Estimates, from a fitted model

# ML-estimated atomic volume [Å^3]; ML-estimated Debye temperature [K]; ML-estimated highest phonon frequency [cm-1]; ML-estimated Knoop hardness [GPa]; ML-estimated formation enthalpy [eV/at.]
PCl9O 26.9 147 980 0.74 -0.54
Tl2TmCl4 29.8 135 235 0.57 -1.78
Pr2SO4(TeB2) 19.17 248 1404 4.97 -2.70
AgSiSe2 23.8 179 466 1.73 -0.40
Cs7Sr4N45 17.98 218 2134 1.53 -0.03
orthorhombic RbTaB2O6 (Pmn21) 13.72 361 1368 6.8 -2.78
orthorhombic Y2N2F3 (Cmmm) 13.57 417 933 6.1 -2.95
zirconium tetrabromide 33.3 127 287 0.73 -1.58